Y4Zn2In3Cu9 (P-62m) was studied in ML-DFT (r2SCAN), where its bulk modulus equals 93 GPa.
Within ML-r²SCAN+U, NaHf2VF11 (C2/m) is found to have a bulk modulus of 62 GPa.
Within ML-DFT (r2SCAN), La7Mg2Sn8Pd (Amm2) is found to have a bulk modulus of 58 GPa.
Within ML-r²SCAN+U, VRuS4 (Cmmm) is found to have a bulk modulus of 85 GPa.
Within ML-DFT (r2SCAN), LaMg4B4Ir6Pt3 (C2/m) is found to have a bulk modulus of 189 GPa.
Within ML-DFT (r2SCAN), NbBr2Cl2 (Immm) is found to have a bulk modulus of 13 GPa.
Within ML-r²SCAN+rVV10, SnIr2O7 (P42/mmc) is found to have a bulk modulus of 222 GPa.
Within ML-DFT (r2SCAN), CaLuCuSeS2 (P21/c) is found to have a bulk modulus of 63 GPa.
Within ML-r²SCAN+rVV10, YInGa2Se2S2 (Cm) is found to have a bulk modulus of 33 GPa.
SrFe3P2 (C2/m) was studied in ML-DFT (r2SCAN), where its bulk modulus equals 79 GPa.
Pd2InSb (Pmn21) was studied in ML-DFT (r2SCAN), where its bulk modulus equals 111 GPa.
Within ML-DFT (r2SCAN), Ta2Ti2CoB4 (Pmm2) is found to have a bulk modulus of 250 GPa.
Within ML-DFT (r2SCAN), NiIr2ZnInGe2 (P4/nmm) is found to have a bulk modulus of 155 GPa.
Within ML-DFT (r2SCAN), Y2Ir6Si (C2/m) is found to have a bulk modulus of 226 GPa.
Within ML-DFT (r2SCAN), Gd5Hf3Sc2Si7 (P21/c) is found to have a bulk modulus of 92 GPa.
Sc6Ni2Ru (I4/mcm) was studied in ML-DFT (r2SCAN), where its bulk modulus equals 85 GPa.